crystal  space group  functional  predicted band gap [eV]
Ni₂Se₃  P3̄1c, #163  ML-DFT-HSE06  0.00
FeGdO₆PbTi  P1̄, #2  ML-G0W0 with spin-orbit coupling  2.74
F₂H₄Na₃Tl  P1̄, #2  ML-DFT-HSE06  3.65
Al2Ga3IrSe9  Pnma  ML-DFT-HSE06  2.31
Ag3Mo2I9  P63/mmc  ML-DFT-HSE06  2.37
Ge₃Os₂  P4̄c2, #116  ML-DFT-HSE06  1.23
FeRh₆Tc₅  Cmmm, #65  ML-DFT-HSE06  0.00
F₅Fr₃OV  I4mm, #107  ML-DFT-HSE06  4.12
C₁₅H₁₄O₅Se  P1̄, #2  ML-DFT-HSE06  3.54
Cd₃F₈Hg₂  I4̄m2, #119  ML-DFT-HSE06  2.69
NaKTcBr6  P-31c  ML-DFT-HSE06  2.81
Br₃₀Li₅P₂Sb₃  Cm, #8  ML-DFT-HSE06  2.14
AgCa₂GaMg₄S₈  I4̄2m, #121  ML-HSE06+D3  3.49
GaInTe₄Tl₂  I4̄2m, #121  ML-DFT-HSE06  0.89
I₈K₂Sr₃  C2/m, #12  ML-DFT-HSE06  5.08
AsMnO₄  Pnma, #62  ML-DFT-HSE06  2.92
BaBeS₅Sc₂  I4/mcm, #140  ML-DFT-HSE06  1.93
S₂₆Sr₁₁Ta₆  P1, #1  ML-DFT-HSE06  1.82
Ag₆BCl₁₄Mg₄  P4/nmm, #129  ML-DFT-HSE06  0.05
Mn2CrO4  P-1  ML-DFT-HSE06  2.34
Bi₅Ir₂O₁₈Pt  R3̄, #148  ML-DFT-HSE06  0.00
MgSe₅Si₂  P1, #1  ML-DFT-HSE06  2.86
AgAs₂BS₂Tl₂  Pmc2₁, #26  ML-DFT-HSE06  0.42
As₂S₂Te  Pnma, #62  ML-DFT-HSE06  0.89
P₂PbPdRh₅  P4/mmm, #123  ML-DFT-HSE06  0.00
ClKO₂₅Sb₈Zn₆  P4/mmm, #123  ML-DFT-HSE06  1.91
Al₂S₁₃Ti₅  P1̄, #2  ML-DFT-HSE06  0.80
CdGe2Te3  Immm  ML-DFT-HSE06  0.15
MoO₇Zn₄  R3, #146  ML-G0W0 with spin-orbit coupling  3.69
Ca4GeSiB4O14  P1  ML-G0W0 with spin-orbit coupling  8.02
Cs₃Ge₂IrO₇  P6₃/mmc, #194  ML-DFT-HSE06  3.29
Br₇Ca₂Cs₂Rb  I4/mmm, #139  ML-DFT-HSE06  5.52